ZrAgRbSeS2 (P3)
functional: ML-r²SCAN+rVV10
electron effective mass: 1.18 m_0